A fitted model's guesses for materials that may not exist (not simulated directly):

With ML-HSE, we obtain for a tungsten dopant on an antimony site (W_Sb) in rhodium diantimonide (P21/c) (remark: further charges may be stable) an ε(+1/0) − E_v of 0.13 eV.

Calculations on interstitial H in WN2 (Fd-3m) with ML-r2SCAN with HSE06 band edges (remark: further charges may be stable) yield an ε(+1/0) − E_v of 1.40 eV.

Calculations on a hydrogen interstitial defect (H_i) in lithium niobite (P63/mmc) with ML-DD-RSH-CAM (remark: further charges may be stable) yield an ε(+1/0) − E_v of 1.81 eV.

Calculations on a sulfur antisite on the zinc site (S_Zn) in Hg2S3Zn (Imm2) with ML-HSE (remark: further charges may be stable) yield an ε(+1/0) − E_v of 0.66 eV.